Q: What is the ML-estimated band gap of Cl6Rb2Tc?
A: 2.1 eV.

Q: What is the ML-estimated refraction index of Pb0.552Hg0.273Sr0.1312Ca0.0437F2?
A: 1.67.

Q: What is the ML-estimated band gap of Tl0.5Li1.5S?
A: 2.1 eV.

Q: What is the ML-estimated volume per atom of NaMg2SnBiS6?
A: 22 Å³.

Q: What is the ML-estimated elastic constant C44 of Ia-3d Sr2.99Mg0.01Fe1.96Al0.04Si3O12?
A: 64 gigapascals.

Q: What is the ML-estimated volume per atom of Sr3Yb2O5H2 (I4/mmm)?
A: 14.6 Å³.

Q: What is the ML-estimated lattice part of the thermal conductivity of K0.5Rb0.5BrO3?
A: 0.92 W m⁻¹ K⁻¹.

Q: What is the ML-estimated elastic stiffness c_33 of Ca2V3F19?
A: 45 GPa.